Crystal, Method, Remark, Mass density [g cm⁻³]
amorphous Sn0.43In0.29Ba0.18Ge0.1O1.67, ML-r2SCAN+rVV10, a learned potential made the glass, 6.14
amorphous Si72B18Al10 oxide, ML-r2SCAN+rVV10, a learned potential made the glass, 2.18
amorphous Co69B23Pb8, ML-r2SCAN, a learned potential made the glass, 8.81
amorphous Hf0.78La0.15Al0.07O1.89, ML-r2SCAN+rVV10, a learned potential made the glass, 8.60
amorphous Ga0.61Al0.39O1.5, ML-r2SCAN+rVV10, a learned potential made the glass, 4.48
amorphous Fe0.43Ni0.29B0.28, ML-r2SCAN, a learned potential made the glass, 7.55
amorphous Zr68Y32 oxide, ML-r2SCAN+rVV10, a learned potential made the glass, 5.42
amorphous Si0.09Te0.91, ML-r2SCAN+rVV10, a learned potential made the glass, 5.40
amorphous Hf0.24Ge0.2As0.56, ML-r2SCAN+rVV10, a learned potential made the glass, 7.79
amorphous Hf67P24Ti9 oxide, ML-r2SCAN+rVV10, a learned potential made the glass, 6.91
amorphous Si0.83Zr0.17O2, ML-r2SCAN+rVV10, a learned potential made the glass, 2.64
amorphous Zn0.61La0.21Al0.11W0.07O1.3, ML-r2SCAN+rVV10, a learned potential made the glass, 5.80
amorphous Zr0.67Hf0.33, ML-r2SCAN, a learned potential made the glass, 8.86
amorphous B77Si21Al2 oxide, ML-r2SCAN+rVV10, a learned potential made the glass, 2.05
amorphous Al0.45Si0.31Hf0.24O1.78, ML-r2SCAN+rVV10, a learned potential made the glass, 4.53
amorphous Sr0.47Bi0.29Si0.24O1.38, ML-r2SCAN+rVV10, a learned potential made the glass, 5.44